Calculated results with some random noise added

approximate HSE06 gives Cd$_{Ga}$–Mg$_{Ga}$ in wurtzite gallium(III) nitride a binding energy E$_{b}$ (Cd$_{Ga}^{-}$ + Mg$_{Ga}^{-}$ ⇌ (Cd$_{Ga}$-Mg$_{Ga}$)$^{2-}$, energy cost of separating the pair) of -0.69 eV.
approximate HSE06 predicts that Ge on Si's site next to Ti on Si's site in 4H-SiC (P63mc) has a binding energy E$_{b}$ (Ge$_{Si}^{0}$ + Ti$_{Si}^{-}$ ⇌ (Ge$_{Si}$-Ti$_{Si}$)$^{-}$, energy cost of separating the pair) of -0.5 eV.
approximate HSE06 predicts that O$_{S}$–Ti$_{Mo}$ in 2H-molybdenum(IV) sulfide (#194) has a binding energy E$_{b}$ (O$_{S}^{0}$ + Ti$_{Mo}^{2-}$ ⇌ (O$_{S}$-Ti$_{Mo}$)$^{2-}$, energy cost of separating the pair) of 0.17 eV.
approximate HSE06 predicts that Nb$_{Hf}$–Zr$_{Hf}$ in monoclinic hafnium dioxide has a binding energy E$_{b}$ (Nb$_{Hf}^{0}$ + Zr$_{Hf}^{0}$ ⇌ (Nb$_{Hf}$-Zr$_{Hf}$)$^{0}$, energy cost of separating the pair) of 0.33 eV.
approximate HSE06 predicts that Pt$_{Si}$–Si$_{i}$ in diamond cubic silicon (#227) (remark: Pt_Si–Si_i(0) has rearranged away from the named sites) has a binding energy E$_{b}$ (neutral defects, energy cost of separating the pair) of 3.6 eV.
approximate HSE06 gives P$_{Ge}$–V$_{Ge}$ in alpha-quartz germanium oxide (remark: P_Ge–v_Ge can rearrange into a lower defect; v_Ge can rearrange into a lower defect) a binding energy E$_{b}$ (P$_{Ge}^{+}$ + V$_{Ge}^{2-}$ ⇌ (P$_{Ge}$-V$_{Ge}$)$^{-}$, energy cost of separating the pair) of 1.47 eV.
approximate HSE06 predicts that C$_{O}$–Y$_{Hf}$ in ordered Hf$_{0.5}$Zr$_{0.5}$O$_{2}$ (#7) (atomically ordered alloy) (remark: the host may rearrange around C_O–Y_Hf(+5); C_O–Y_Hf(+5) may not be converged; the host may rearrange around C_O(+6); C_O(+6) may not be converged) has a binding energy E$_{b}$ (C$_{O}^{6+}$ + Y$_{Hf}^{-}$ ⇌ (C$_{O}$-Y$_{Hf}$)$^{5+}$, energy cost of separating the pair) of 0.85 eV.
approximate HSE06 gives Li on Ga's site next to interstitial Li in beta-Ga2O3 (C2/m) a binding energy E$_{b}$ (Li$_{Ga}^{0}$ + Li$_{i}^{+}$ ⇌ (Li$_{Ga}$-Li$_{i}$)$^{+}$, energy cost of separating the pair) of 0.67 eV.
approximate HSE06 gives Al$_{Ga}$–V$_{In}$ in IGZO (#10) (atomically ordered alloy) (remark: the host may rearrange around Al_Ga–v_In(0); Al_Ga–v_In can rearrange into a lower defect; the host may rearrange around v_In(0)) a binding energy E$_{b}$ (neutral defects, energy cost of separating the pair) of 0.45 eV.
approximate HSE06 predicts that Be on Al's site next to a vacancy of Al in wurtzite AlN (P63mc) (remark: Be_Al–v_Al(+1) can rearrange into a lower defect; the host may rearrange around Be_Al–v_Al(+1); Be_Al–v_Al can rearrange into a lower defect; v_Al can rearrange into a lower defect) has a binding energy E$_{b}$ (Be$_{Al}^{0}$ + V$_{Al}^{+}$ ⇌ (Be$_{Al}$-V$_{Al}$)$^{+}$, energy cost of separating the pair) of 1.67 eV.
approximate HSE06 predicts that Si on In's site next to interstitial F in bixbyite In2O3 (Ia-3) (remark: the host may rearrange around Si_In–F_i(+1); Si_In–F_i can rearrange into a lower defect; F_i can rearrange into a lower defect) has a binding energy E$_{b}$ (Si$_{In}^{+}$ + F$_{i}^{0}$ ⇌ (Si$_{In}$-F$_{i}$)$^{+}$, energy cost of separating the pair) of 1.57 eV.
approximate HSE06 gives S on P's site next to S on P's site in zinc-blende InP (F-43m) a binding energy E$_{b}$ (n-type limit, E$_{F}$ = E$_{c}$, energy cost of separating the pair) of -0.01 eV.
approximate HSE06 gives Ca$_{Al}$–Ca$_{Al}$ in alpha-aluminium oxide (remark: the host may rearrange around Ca_Al–Ca_Al(+2)) a binding energy E$_{b}$ (p-type limit, E$_{F}$ = E$_{v}$, energy cost of separating the pair) of 0.63 eV.
approximate HSE06 gives a vacancy of Zn next to interstitial H in zinc-blende ZnSe (F-43m) (remark: the host may rearrange around v_Zn–H_i(+1); the host may rearrange around v_Zn(+1)) a binding energy E$_{b}$ (p-type limit, E$_{F}$ = E$_{v}$, energy cost of separating the pair) of 1.33 eV.
approximate HSE06 predicts that Sb$_{Si}$–V$_{Si}$ in zinc-blende Si$_{0.5}$Ge$_{0.5}$ (#216) (atomically ordered alloy) (remark: Sb_Si–v_Si(+1) can rearrange into a lower defect; Sb_Si–v_Si can rearrange into a lower defect) has a binding energy E$_{b}$ (p-type limit, E$_{F}$ = E$_{v}$, energy cost of separating the pair) of 0.13 eV.
approximate HSE06 gives Na$_{Zn}$–V$_{Zn}$ in zinc-blende ZnS (remark: the host may rearrange around Na_Zn–v_Zn(0); Na_Zn–v_Zn can rearrange into a lower defect) a binding energy E$_{b}$ (neutral defects, energy cost of separating the pair) of 1.36 eV.
approximate HSE06 predicts that Ca$_{Zr}$–V$_{O}$ in baddeleyite (zirconium oxide) (remark: the host may rearrange around Ca_Zr–v_O(+2); a lower state of Ca_Zr–v_O(+2) may be missing; the host may rearrange around Ca_Zr(0)) has a binding energy E$_{b}$ (Ca$_{Zr}^{0}$ + V$_{O}^{2+}$ ⇌ (Ca$_{Zr}$-V$_{O}$)$^{2+}$, energy cost of separating the pair) of 0.95 eV.
approximate HSE06 predicts that F$_{O}$–V$_{O}$ in disilicon dinitride oxide (#36) has a binding energy E$_{b}$ (F$_{O}^{-}$ + V$_{O}^{0}$ ⇌ (F$_{O}$-V$_{O}$)$^{-}$, energy cost of separating the pair) of -0.01 eV.
approximate HSE06 gives F$_{O}$–Ti$_{Hf}$ in hafnon (hafnium orthosilicate) (remark: some electrons of F_O–Ti_Hf(-4) may be the host's own; the host may rearrange around F_O(-1)) a binding energy E$_{b}$ (F$_{O}^{-}$ + Ti$_{Hf}^{2-}$ + e⁻ ⇌ (F$_{O}$-Ti$_{Hf}$)$^{4-}$, energy cost of separating the pair) of -0.85 eV.
approximate HSE06 gives Sn$_{Si}$–Na$_{i}$ in α-quartz silicon dioxide a binding energy E$_{b}$ (Sn$_{Si}^{0}$ + Na$_{i}^{+}$ ⇌ (Sn$_{Si}$-Na$_{i}$)$^{+}$, energy cost of separating the pair) of 0.41 eV.
approximate HSE06 gives Al$_{Y}$–V$_{Y}$ in bixbyite yttrium(III) oxide a binding energy E$_{b}$ (Al$_{Y}^{0}$ + V$_{Y}^{3-}$ ⇌ (Al$_{Y}$-V$_{Y}$)$^{3-}$, energy cost of separating the pair) of 0.71 eV.